Surrogate-model predictions

Crystal, Case, Functional, Remark, Result
"zircon, ZrSiO4", Fe on Si's site next to Sn on Si's site, ML-predicted HSE06, shallow levels aren't counted, location of ε(+1/0) above the valence band edge 1.05 eV
4H-SiC, Zn at a site normally held by Si adjacent to Be substituting for Si, ML-HSE06, shallow levels aren't counted, ε(-1/-2) − E_V 0.87 eV